Estimates, from a fitted model

For each compound: ML-estimated electronic dielectric constant; ML-estimated shear modulus [GPa]; ML-estimated band gap [eV]
Li3NdSb2 11.8, 33.8, 0.53
ErSbO4 3.79, 71, 4.3
RbWBrO3 3.37, 13.3, 3.4
Sm2CdO4 4.13, 47.2, 3.9
Pb1.83Mg1.56Nb0.44O6.39 (Fd-3m) 4.62, 62, 2.7
YAgSe2 7.2, 23.6, 1.9
MnF4 (manganese(IV) fluoride) 2.79, 18.2, 2.6
Fe0.11Sn0.89O2 4.16, 96, 3.6
LaDy2Zr2AlO10 4.15, 84, 5.2
BeSiAg2Te4 8.4, 18.5, 1.8
PrTaO4 (praseodymium orthotantalate) 4.56, 71, 4.4
PrVS4 7.3, 21.6, 1.5
LiSnSbO5 3.58, 70, 4.0
Na10Y3BrCl18 2.61, 10.2, 6.2
Ba2Mo3H4O10 4.13, 30.4, 2.1
Rh2BiF9 3.62, 25.2, 2.1